Sc3Fe on amorphous ZrO2 | ML-DFT (r2SCAN) (remark: a learned potential made the glass) | unrelaxed work of separation: 4.45 J/m²
amorphous SiO2/Bi2O3-doped BaO (11.5 mol% SiO2 and 4.7 mol% Bi2O3) | ML-r2SCAN+rVV10 (remark: a learned potential made the glass) | density: 5.65 g/cm³